Neural-network predictions for real and hypothetical materials:

Calculations on MgAgAu in Cmcm with ML-HSE06 hybrid DFT yield a predicted bandgap energy of 0.00 eV.
With ML-HSE06 hybrid DFT, we obtain for Ba(N3)Br in P21/m a predicted bandgap energy of 5.25 eV.
Calculations on CsTl2PaS4 in P2/m with ML-HSE06 hybrid DFT yield a predicted bandgap energy of 1.84 eV.
Calculations on RbGa3Te8Br12 in R32 with ML-HSE06 hybrid DFT yield a predicted bandgap energy of 2.13 eV.
Calculations on Rb3GaS3 in C2/m with ML-HSE06 hybrid DFT yield a predicted bandgap energy of 3.71 eV.
With ML-HSE06 hybrid DFT, we obtain for Ba2ZnTeS5 in Cmc21 a predicted bandgap energy of 1.06 eV.
With ML-HSE06 hybrid DFT, we obtain for ThIn3P2Os2Pt2 in P4/nmm a predicted bandgap energy of 0.00 eV.
Calculations on C22H12Cl2F2Ti in P-1 with ML-HSE06 hybrid DFT yield a predicted bandgap energy of 2.25 eV.
Calculations on Ru6Ho2O in Fm-3m with ML-HSE06 hybrid DFT (remark: 4f levels left out) yield a predicted bandgap energy of 0.00 eV.
With ML-HSE06 hybrid DFT, we obtain for Gd16O23 in P1 a predicted bandgap energy of 2.00 eV.
Calculations on Al6Ga2Cu8Te9Se4S3 in P1 with ML-HSE06+D3 yield a predicted bandgap energy of 1.92 eV.
Calculations on KAgZnO2 in Pnma with ML-HSE06 hybrid DFT yield a predicted bandgap energy of 2.73 eV.
With ML-HSE06 hybrid DFT, we obtain for Ti4NiN2 in Cmcm a predicted bandgap energy of 0.00 eV.
Calculations on Mo4GdCrO6 in C2 with ML-HSE06 hybrid DFT yield a predicted bandgap energy of 1.03 eV.
Calculations on LiCa2LuMg3Ta2N8 in P-1 with ML-DD-r2SCANH yield a predicted bandgap energy of 3.48 eV.
Calculations on Tl4Ag2Pb2I5Br5 in P31m with ML-HSE06 hybrid DFT yield a predicted bandgap energy of 2.81 eV.
With ML-G0W0 with spin-orbit coupling, we obtain for Na2MnHfS4 in P2/m a predicted bandgap energy of 1.68 eV.
With ML-HSE06 hybrid DFT, we obtain for Hf14H8CuN6O2 in P-1 a predicted bandgap energy of 0.00 eV.
With ML-HSE06 hybrid DFT, we obtain for Cs2NaAgSe2 in Ibam a predicted bandgap energy of 2.33 eV.
Calculations on Li2Ba4TiTcO6F6 in I4/mmm with ML-HSE06 hybrid DFT yield a predicted bandgap energy of 2.68 eV.
Calculations on LiClF6 in R-3 with ML-HSE06 hybrid DFT yield a predicted bandgap energy of 4.84 eV.
With ML-HSE06 hybrid DFT, we obtain for C12H11ClMoO in P21 a predicted bandgap energy of 3.26 eV.
With ML-HSE06 hybrid DFT, we obtain for Zn3O(SO4)2 (zinc oxysulfate) in P21/m a predicted bandgap energy of 5.66 eV.
Calculations on K5NaBr6 in C2/m with ML-HSE06 hybrid DFT yield a predicted bandgap energy of 5.63 eV.
With ML-HSE06 hybrid DFT, we obtain for LiRuN in P42/mmc a predicted bandgap energy of 0.00 eV.
Calculations on PaAsO5 in C2/c with ML-DD-r2SCANH with spin-orbit coupling yield a predicted bandgap energy of 6.18 eV.
With ML-HSE06 hybrid DFT, we obtain for BaGa2ZrO6 in P-1 a predicted bandgap energy of 5.33 eV.
With ML-G0W0 with spin-orbit coupling, we obtain for Cs2LiAs in Cmcm a predicted bandgap energy of 1.62 eV.
Calculations on Ba2GdSbO6 double perovskite with ML-GW (G₀W₀@r2SCAN) yield a predicted bandgap energy of 6.27 eV.
Calculations on YCl2F in Cm with ML-HSE06 hybrid DFT yield a predicted bandgap energy of 6.06 eV.
With ML-DD-r2SCANH with spin-orbit coupling, we obtain for AuAlWO6 in C2/m a predicted bandgap energy of 3.33 eV.
Calculations on Cu2Si2C3 in P42/nmc with ML-GW (G₀W₀@r2SCAN) yield a predicted bandgap energy of 0.97 eV.